Predictions of a model fitted to DFT

We ran an ML model of a learned potential on a-GeSiAs (atomic ratio Ge:Si:As = 40:11:49) and found that its ρ_mass is 4.63 g/cm^3.
When a-AsSeS (atomic ratio As:Se:S = 61:7:32) is calculated with ML-r2SCAN+D3 (remark: a learned potential made the glass), the formation energy per atom is 0.02 eV per atom.
We ran ML-r²SCAN on SnInSc2 (P4/mmm) and found that its ωp is 4.35 eV.
When a MgY2S4(310) slab (Fd-3m) is calculated with ML-r²SCAN, the surface energy γ is 0.79 J m⁻².